Machine-learning estimates, not calculations

- crystalline InGaZnO4, with Ga and Zn ordered in rows, Be substituting for In immediately neighbouring substitutional Nb on the Zn site: ML-estimated HSE06 E_B (neutral) 2.73 eV